Within ML-r2SCAN, HfTe in P63/mmc is found to have an imaginary dielectric function ε_2 (interband only) at 1.5 eV of 21.6.

Within ML-r2SCAN, Cr6SiB2 in Immm is found to have a r.m.s. Fermi speed of 1.53 ×10⁵ m/s.

Within ML-r2SCAN, Cu4SnSb3Au12 in C2/m is found to have an imaginary dielectric function ε_2 (interband only) at 0.5 eV of 133.

NaHo(CO3)2 in C2/c was studied in ML-r2SCAN, where its elastic modulus c12 equals 56 GPa.

Ag3CdCa6F20 in P3m1 was studied in ML-r2SCAN, where its shear wave velocity equals 2.43 km s⁻¹.

AgAu3Ga in P21/m was studied in ML-r2SCAN, where its unscreened free-carrier plasma energy ħω_p equals 6.70 eV.

Within ML-r2SCAN with HSE06 band edges, Mg_Zn in Zn2C in Fm-3m (remark: further charges may be stable) is found to have a (+1/0) donor level below the conduction band of 0.92 eV.

Within ML-r2SCAN, Ca2LaAl2PtAu12 in Pmma is found to have a reflectivity for light of wavelength 450 nm of 51.0 %.

Sc2Ca2O5 in P4/mmm was studied in ML-r2SCAN shifted to the HSE06 gap, where its static electronic birefringence equals 0.034.

Cu8Zr3HfLa4S16 in R3m was studied in ML-r2SCAN, where its minimum lattice thermal conductivity κ_min equals 0.726 W/m-K.

Within ML-r2SCAN+rVV10, Cu2CdCs2Fr2Cl11 in I4/mmm is found to have a m_h (∥ ab) of 1.61 m₀.

V2Mg2RaO8 in P-3 was studied in ML-r2SCAN, where its estimated dE_g/d ln V equals -0.98 eV.